Ca1 Ga1 Ru1 W1 (P-6m2) / ML-r²SCAN / N(E_F) 0.694 per eV per atom
Si7CO16 (P3121) / ML-r²SCAN / predicted volumetric deformation potential of the energy gap -2.62 eV
La2Pd6Al (P-3m1) / ML-r²SCAN / atomisation energy per atom 4.94 eV/atom
Ce2 Fe5 K5 (C2/m) / ML-r2SCAN+rVV10 / opaque-surface solar absorptance α_sol 51.0 %
Al1 Ti3 V1 (R3m) / ML-r²SCAN / tensile modulus 141 GPa
B18 Ba6 In7 Sb3 Zn4 (Imm2) / ML-r²SCAN / optical absorption per unit volume of a small spherical particle in water between 400 and 700 nm 15.3 μm²/μm³
Ge1 Li2 Mg2 O5 S3 Se1 (C2/c) / ML-r2SCAN+rVV10 / crystal density 3.13 g/cm^3
AlHf2Po4 (C2/m) / ML-r2SCAN+rVV10 / C66 28.6 GPa
Fe5Pd7 (C2/m) / ML-r²SCAN / reflectivity at 550 nm 61.0 %
melt-quenched amorphous Ti15.6B9.8Si7.2Sr3.6O63.8 / ML-r2SCAN+rVV10 (remark: a learned potential made the glass) / mean coordination of the cations 4.69
RbBa4BiMo4O18 (P2/c) / ML-r²SCAN / electron effective mass along the c axis 5.0 m0
Br6 Li1 Sr2 Tl1 (R3) / ML-r2SCAN+rVV10 shifted to the HSE06 gap / refractive index n in the crystallographic c direction at λ = 589 nm 1.85
Al1 Au1 Ca1 In1 (Amm2) / ML-r²SCAN / reflectivity at 450 nm 59.7 %
Ba1 Lu2 Mg3 (P1) / ML-r²SCAN / ε_2 at 3 eV excluding the intraband (Drude) term 8.2
Se4 Si3 (P21) / ML-r2SCAN+rVV10 / predicted smallest valence-to-conduction band separation at the same k-point 1.88 eV
cubic BeS(110) on an orthorhombic SrBi2Ta2O9(100) substrate / ML-r2SCAN+rVV10 with HSE06 band edges / conduction band discontinuity ΔE_c (positive if higher in BeS) 1.89 eV